Surrogate-model predictions

Formula	Space group	Case	Theory	Remark	Result
monoclinic HZO (HfZrO<sub>4</sub>)	#7	Ta–B complex (Ta<sub>Hf</sub>–B<sub>Hf</sub>), modeled as an ordered alloy	ML-estimated HSE	shallow levels aren't counted	(2-/3-) triple acceptor level above the valence band 5.24 eV
rutile TiO2	P42/mnm	As on Ti's site next to interstitial Be	ML-estimated HSE	shallow levels aren't counted	(1+/0) donor level above the valence band 3.13 eV
α-calcium fluoride	-	Mn–In complex (Mn<sub>i</sub>–In<sub>Ca</sub>)	ML-estimated HSE	shallow levels aren't counted	(4+/3+) transition level above the valence band 2.18 eV
2H-WSe2	P63/mmc	interstitial C next to interstitial F	surrogate HSE	shallow levels aren't counted	(0/1-) acceptor level above the valence band 1.35 eV
cubic indium oxide	-	Na–N complex (Na<sub>In</sub>–N<sub>O</sub>)	ML-estimated HSE	shallow levels aren't counted	(4+/3+) transition level above the valence band 0.68 eV
4H-silicon carbide	-	Sc–In complex (Sc<sub>Si</sub>–In<sub>C</sub>)	ML-predicted HSE	shallow levels aren't counted	(0/1-) acceptor level above the valence band 1.67 eV
hexagonal lanthanum oxide	-	La–Ca complex (La<sub>i</sub>–Ca<sub>La</sub>)	estimated HSE	shallow levels aren't counted	(0/1-) acceptor level above the valence band 5.07 eV
zinc-blende gallium arsenide	#216	Ni–Be complex (Ni<sub>i</sub>–Be<sub>Ga</sub>)	estimated HSE	shallow levels aren't counted	(1+/0) donor level above the valence band 0.35 eV
rhombohedral lanthanum aluminate	#167	Mn–vacancy complex (Mn<sub>i</sub>–V<sub>Al</sub>)	estimated HSE	shallow levels aren't counted	(2-/3-) triple acceptor level above the valence band 4.65 eV
cubic carbon (C)	#227	B-vacancy complex (V<sub>C</sub>–B<sub>C</sub>)	surrogate HSE	shallow levels aren't counted	(2-/3-) triple acceptor level above the valence band 4.78 eV
wurtzite GaN	P63mc	C on Ga's site next to Ti on Ga's site	ML-HSE	shallow levels aren't counted	(1+/0) donor level above the valence band 2.99 eV
diamond cubic silicon	#227	F–Al complex (F<sub>Si</sub>–Al<sub>Si</sub>)	estimated HSE	shallow levels aren't counted	(1+/0) donor level above the valence band 0.62 eV
β-Si3N4	P63/m	Se on N's site next to interstitial Li	ML-HSE	shallow levels aren't counted	(2+/0) transition level above the valence band 3.52 eV
monoclinic zirconia	#14	Re–Cu complex (Re<sub>Zr</sub>–Cu<sub>Zr</sub>)	estimated HSE	shallow levels aren't counted	(0/1-) acceptor level above the valence band 2.94 eV
zinc-blende boron arsenide	-	O–N complex (O<sub>i</sub>–N<sub>i</sub>)	estimated HSE	shallow levels aren't counted	(0/1-) acceptor level above the valence band 0.77 eV
α-quartz silica	#154	Cu–B complex (Cu<sub>Si</sub>–B<sub>Si</sub>)	ML-predicted HSE	shallow levels aren't counted	(0/1-) acceptor level above the valence band 1.59 eV
InGaZnO4	P2/m	Ti on In's site next to a vacancy of Zn, an ordered alloy	ML-predicted HSE	shallow levels aren't counted	(1+/1-) transition level above the valence band 0.86 eV
zinc-blende cadmium telluride	#216	vacancy–Fe complex (V<sub>Te</sub>–Fe<sub>Cd</sub>)	estimated HSE	shallow levels aren't counted	(2+/0) transition level above the valence band 1.08 eV
wurtzite zinc oxide	-	C–Ca complex (C<sub>i</sub>–Ca<sub>Zn</sub>)	surrogate HSE	shallow levels aren't counted	(1+/0) donor level above the valence band 1.82 eV
corundum (alumina)	-	F–Be complex (F<sub>O</sub>–Be<sub>Al</sub>)	ML-estimated HSE	shallow levels aren't counted	(2+/1+) double donor level above the valence band 0.39 eV
rock-salt magnesium oxide	-	Na–Cl complex (Na<sub>Mg</sub>–Cl<sub>O</sub>)	ML-HSE	shallow levels aren't counted	(1+/0) donor level above the valence band 0.07 eV
hexagonal boron nitride	-	vanadium in an interstitial position next to a B-on-N antisite defect	surrogate HSE	shallow levels aren't counted	(2+/1+) double donor level above the valence band 0.66 eV
wurtzite aluminum nitride	-	Li–Te complex (Li<sub>i</sub>–Te<sub>N</sub>)	ML-HSE	shallow levels aren't counted	(3+/2+) triple donor level above the valence band 0.17 eV
monoclinic HfO2	P21/c	Nb on Hf's site next to interstitial Fe	ML-HSE	shallow levels aren't counted	(2-/3-) triple acceptor level above the valence band 5.63 eV
rutile germanium dioxide	#136	Cu–F complex (Cu<sub>i</sub>–F<sub>O</sub>)	ML-predicted HSE	shallow levels aren't counted	(2+/1+) double donor level above the valence band 3.22 eV
hafnon (hafnium silicate)	-	N–Ti complex (N<sub>i</sub>–Ti<sub>Hf</sub>)	ML-HSE	shallow levels aren't counted	(1+/0) donor level above the valence band 2.71 eV
zinc-blende SiGe	-	S–C complex (S<sub>Ge</sub>–C<sub>Si</sub>), modeled as an ordered alloy	ML-estimated HSE	shallow levels aren't counted	(1+/0) donor level above the valence band 0.52 eV
orthorhombic disilicon dinitride oxide (Si<sub>2</sub>N<sub>2</sub>O)	#36	Cr–P complex (Cr<sub>i</sub>–P<sub>Si</sub>)	ML-predicted HSE	shallow levels aren't counted	(3+/2+) triple donor level above the valence band 0.25 eV
cubic zinc telluride (ZnTe)	#216	zinc divacancy (V<sub>Zn</sub>–V<sub>Zn</sub>)	estimated HSE	shallow levels aren't counted	(0/2-) transition level above the valence band 0.59 eV
zinc-blende ZnSe	F-43m	C on Se's site next to Te on Se's site	surrogate HSE	shallow levels aren't counted	(1+/0) donor level above the valence band 0.16 eV
beta-gallium oxide	-	O–As complex (O<sub>i</sub>–As<sub>Ga</sub>)	ML-estimated HSE	shallow levels aren't counted	(0/2-) transition level above the valence band 3.82 eV
cubic yttrium oxide	-	Sn–Cu complex (Sn<sub>Y</sub>–Cu<sub>Y</sub>)	estimated HSE	shallow levels aren't counted	(3+/2+) triple donor level above the valence band 0 eV